Predictions of a model fitted to DFT:

Formula & Symmetry & Method & Volume-specific absorption cross-section σ$_{abs}$/V of a small sphere in H₂O (400–700 nm) [μm²/μm³] \\
\hline
hexagonal LaRu$_{6}$SiSn$_{3}$ & P$\bar{6}$m2, No. 187 & ML-r2SCAN & 14.1 \\
orthorhombic Ca$_{4}$Cu$_{3}$Ga$_{6}$Pt & Cmmm, No. 65 & ML-r2SCAN & 20.2 \\
rhombohedral BiS$_{2}$Sn & R$\bar{3}$m, No. 166 & ML-r2SCAN & 11.8 \\
cubic CNTi$_{3}$ & Pm$\bar{3}$m, No. 221 & ML-r2SCAN & 15.5 \\
CaFeAlCr2 & I-4m2 & ML-r2SCAN & 14.9 \\
AgNiTe2 & R-3m & ML-r2SCAN & 25.6 \\
rhombohedral Mo$_{3}$Si$_{2}$V$_{3}$ & R32, No. 155 & ML-r2SCAN & 8.58 \\
tetragonal AuCaNiSi$_{2}$ & I$\bar{4}$m2, No. 119 & ML-r2SCAN & 20.6 \\
tetragonal CuEuOSe & P4/nmm, No. 129 & ML-r2SCAN & 3.22 \\
Ba27Sr5Ga2Sn10Pd9 & P-4m2 & ML-r2SCAN & 20.5 \\
Hf6Mg3Sc6Rh11 & P-3m1 & ML-r2SCAN & 18.7 \\
orthorhombic As$_{3}$Nb$_{18}$P$_{7}$S$_{9}$Ti$_{3}$ & Aea2, No. 41 & ML-r2SCAN & 14.9 \\